Machine-learning estimates, not calculations

{"compound": "wurtzite GaN", "space_group": "P63mc", "system": "In on Ga's site next to a vacancy of Ga", "method": "ML-HSE06 hybrid DFT", "pair binding energy for In_Ga^{0} + V_Ga^{+1} → (In_Ga–V_Ga)^{+1} (isolated defects minus complex) [eV]": 0.08}
{"compound": "β-Ga2O3", "system": "In-N pair (In_Ga–N_i)", "method": "ML-estimated HSE06 hybrid DFT", "pair binding energy for In_Ga^{0} + N_i^{-1} → (In_Ga–N_i)^{-1} (isolated defects minus complex) [eV]": 0.08}
{"compound": "4H-SiC", "space_group": "P63mc", "system": "As on C's site next to Zn on C's site", "method": "ML-HSE06 hybrid DFT", "pair binding energy for neutral defects (isolated defects minus complex) [eV]": 2.49}
{"compound": "zinc-blende GaP", "system": "N-F pair (N_P–F_i)", "method": "ML-predicted HSE06 hybrid DFT", "pair binding energy for neutral defects (isolated defects minus complex) [eV]": 0.47}
{"compound": "w-AlN", "system": "Li-Fe pair (Li_Al–Fe_i)", "method": "surrogate HSE06 hybrid DFT", "pair binding energy for Li_Al^{0} + Fe_i^{+2} → (Li_Al–Fe_i)^{+2} (isolated defects minus complex) [eV]": 2.74}
{"compound": "α-Al2O3", "space_group": "R-3c", "system": "Si on Al's site next to interstitial Cl", "method": "ML-predicted HSE06 hybrid DFT", "pair binding energy for Si_Al^{+1} + Cl_i^{-1} → (Si_Al–Cl_i)^{0} (isolated defects minus complex) [eV]": 0.82}
{"compound": "HfO2", "space_group": "Pca2_1, No. 29", "system": "I-vacancy pair (I_O–V_O)", "method": "ML-estimated HSE06 hybrid DFT", "pair binding energy for I_O^{+1} + V_O^{+2} → (I_O–V_O)^{+3} (isolated defects minus complex) [eV]": 0.97}
{"compound": "rock-salt MgO", "system": "Ti-for-Mg substitution adjacent to vanadium in an interstitial position", "method": "ML-predicted HSE06 hybrid DFT", "pair binding energy for Ti_Mg^{+1} + vanadium_i^{+2} → (Ti_Mg–vanadium_i)^{+3} (isolated defects minus complex) [eV]": -0.56}